However they are worded, all statements below give machine-learned estimates of the named method's results, not calculations or measurements. Some random noise has been added.

Method: estimated r2SCAN+rVV10; property: relaxed separation energy per unit area; structure: an overlayer of Rh(111) on Ta-terminated tungsten carbide-structured TaN(0001) with 3.8e14 phosphorus atoms per square centimetre at the buried interface (remark: this method has passed no lab check, and failed one on pairs that react); value: 4.9 J/m².
The work of separation after relaxation obtained with estimated r2SCAN+rVV10 for Al(111) on Zr-terminated ZrB2(0001) with 11.5 atoms/nm² of hydrogen trapped beneath the film (remark: this method has passed no lab check, and failed one on pairs that react) is about 1.7 J/m².
This section concerns Pt(001) on baddeleyite-structured HfO2(-111) with boron at 1/3 monolayer coverage trapped beneath the film (remark: not checked against measurements), whose separation energy per unit area (after relaxation, impurity kept on the side that minimizes the energy) in estimated DFT-r2SCAN is 1.0 J/m².
For a system consisting of an interface holding an amount of aluminum equivalent to 0.11 ML between Zn(0001) and W-terminated WC(0001) (remark: not checked against measurements), the estimated DFT-r2SCAN relaxed work of separation (impurity left on the energetically preferred surface) is about 2.89 J/m².
With exchange and correlation described by estimated r2SCAN+rVV10, the film-substrate work of separation (including relaxation, with the impurity remaining on the surface where it is more stable) for TiN(001) deposited over 1/2 ML of hydrogen on Mo-terminated Mo2B(001) (remark: this method has passed no lab check, and failed one on pairs that react) is about 1.10 J/m².
For Sb(0001) deposited over 11.8 atoms/nm² of phosphorus on V-terminated SrVO3(001) (remark: this method has passed no lab check, and failed one on pairs that react), estimated r2SCAN+rVV10 gives the film-substrate work of separation (including relaxation, with the impurity remaining on the surface where it is more stable) as 0.40 J/m².
